# A fitted model's guesses for known or invented materials (not first-principles results)

With ML-HSE06 hybrid DFT, we obtain for orthorhombic HfFeNiS₄ (Imma) an estimated band-gap energy of 0.1 eV.
Calculations on P63/mmc Lu(10-10) on Pnma NdBO3(101), fit 3 with ML-r²SCAN+rVV10 with HSE06 band edges (remark: this method failed a lab check; 4f levels left out) yield an electron Schottky barrier of 1.4 eV.
Calculations on the (110) surface of Cu3V2O8 (Cmce) (from the bulk band edges) with ML-HSE06 hybrid DFT yield an IP of 8.5 eV.
With ML-r2SCAN meta-GGA, we obtain for a (0001) slab of hexagonal Zr₄SbSiP₂ (P6̄m2) a work function of 5.0 eV.
With an ML model of a dielectric-dependent hybrid + SOC, we obtain for BiGaO₃/KNbO₃, (001) orientation, at the in-plane lattice constant of La₀.₅Bi₀.₅ScO₃ (remark: this method failed a lab check) an electron barrier from BiGaO₃ into KNbO₃ of -0.7 eV.
Calculations on triclinic MoGdO₄I (P1̄) with ML-HSE06 hybrid DFT yield an estimated band-gap energy of 2.1 eV.
With ML-r²SCAN+rVV10, we obtain for hexagonal BePb₆Sb₂ (P6₂22) a shear modulus G of 13 GPa.
Calculations on the (021) surface of YGaCo2 (Cmcm) with ML-r2SCAN meta-GGA yield a work function of 3.2 eV.
With ML-r2SCAN meta-GGA, we obtain for wadeite (ZrK₂Si₃O₉) an ε_inf of 2.7.
With ML-r²SCAN+rVV10 with HSE06 band edges, we obtain for the PbZrO₃(001)/ZrS₂(0001) heterojunction a hole barrier from PbZrO₃ into ZrS₂ of 0.8 eV.
With ML-r2SCAN meta-GGA, we obtain for a dilute Ti solute in fcc nickel a solution enthalpy referenced to the pure solute element of -1.5 eV.
Calculations on a (100) slab of monoclinic dipotassium ditelluride (P2₁/c) with ML-r²SCAN+rVV10 yield an IP of 3.5 eV.